These calculated values have been blurred a little, so none is exact

When the beryllium-vacancy pair (Be(Ga)–V(Ga)) in CuAu-type InGaAs2 (an ordered alloy) is calculated with approximate HSE (remark: Be_Ga–v_Ga(-1) can rearrange into a lower defect; Be_Ga–v_Ga can rearrange into a lower defect), the (2-/-) charge transition level above the VBM is 0.37 eV. We ran approximate HSE on the beryllium-magnesium pair (Be(Si)–Mg(Si)) in 4H-silicon carbide and found that its (-/0) charge transition level above the VBM is 0.84 eV. We ran approximate r²SCAN on Pt(i) diffusion in zinc-blende indium(III) phosphide (+1 charge state, unpaired electrons: 1) and found that its energy barrier for three-dimensional migration is 0.85 eV. We ran approximate r²SCAN on diffusion of oxygen-site fluorine via oxygen vacancies in zircon-type ZrSiO4 (+3 charge state) (remark: The r2SCAN search in 324 sites also met a path whose top is at only about 2.3 eV) and found that its energy barrier for three-dimensional migration is 2.91 eV. We ran approximate HSE on the carbon-carbon pair (C(O)–C(O)) in m-zirconium oxide (remark: a level of C_O–C_O may be missing) and found that its binding energy E_b (positive = bound) for (C(O)–C(O))^0 formed from C(O)^2- + C(O)^2+ is 4.39 eV. When the calcium-nitrogen pair (Ca(Al)–N(O)) in corundum (aluminium oxide) is calculated with approximate HSE, the binding energy E_b (positive = bound) for (Ca(Al)–N(O))^- formed from Ca(Al)^- + N(O)^0 is 0.56 eV. We ran approximate HSE on the oxygen-oxygen pair (O(i)–O(i)) in baddeleyite-type hafnium dioxide and found that its binding energy E_b (positive = bound) for (O(i)–O(i))^2+ formed from O(i)^+ + O(i)^+ is 0.55 eV. When Hf on Al's site next to Hf on Al's site in rhombohedral LaAlO3 (R-3c) is calculated with approximate HSE (remark: the host may rearrange around Hf_Al–Hf_Al(0)), the binding energy E_b (positive = bound) for (Hf(Al)–Hf(Al))^0 formed from Hf(Al)^+ + Hf(Al)^+ + 2 e⁻ is 0.75 eV. When the hafnium-zirconium pair (Hf(Al)–Zr(Al)) in wurtzite aluminum nitride is calculated with approximate HSE, the (+/2+) charge transition level above the VBM is 4.01 eV. When the germanium-vacancy pair (Ge(Y)–V(Y)) in cubic yttrium(III) oxide is calculated with approximate HSE (remark: Ge_Y–v_Y(+2) can rearrange into a lower defect; the host may rearrange around Ge_Y–v_Y(+2); a lower state of Ge_Y–v_Y(+2) may be missing; the host may rearrange around Ge_Y–v_Y(+1)), the (+/2+) charge transition level above the VBM is 0.79 eV. When F on O's site next to W on Hf's site in HfZrO4 (Pc) (an ordered alloy) is calculated with approximate HSE, the binding energy E_b (positive = bound) for (F(O)–W(Hf))^3+ formed from F(O)^+ + W(Hf)^2+ is -0.43 eV. We ran approximate r²SCAN on Ge(i) diffusion in diamond-cubic carbon (+2 charge state) and found that its energy barrier for three-dimensional migration is 5.6 eV. We ran approximate HSE on tungsten at the indium position (W(In)) in IGZO (P2/m) (an ordered alloy) (remark: W_In(+3) may not be converged) and found that its (2+/3+) charge transition level above the VBM is 2.32 eV. When Te migration by the vacancy mechanism in GaAs (F-43m) (zinc-blende, on As's site, paired with a vacancy of As, charge +2) is calculated with approximate r²SCAN (remark: The guest and the vacancy have formal charges of one sign, so they may repel, and be kept together only by the definition; The lowest form's or the saddle's largest moves, in the smaller cell and then in HSE06, add up to over 0.8 Å, so HSE06's value is less sure), the energy barrier for three-dimensional migration is 2.95 eV. When the selenium-fluorine pair (Se(Si)–F(i)) in diamond cubic silicon is calculated with approximate HSE, the binding energy E_b (positive = bound) for Fermi energy at the conduction band edge is 0.98 eV. We ran approximate HSE on the carbon-vacancy pair (C(N)–V(N)) in boron nitride (F-43m) (remark: C_N–v_N can rearrange into a lower defect) and found that its (+/2+) charge transition level below the CBM is 4.4 eV.